A fitted model's guesses for possibly hypothetical materials.

Compound  Symmetry  System  Functional  Lattice thermal conductivity without isotope scattering [W m-1 K-1]
Ba2Zr7O16  R-3  at T = 300 K  ML-r²SCAN  5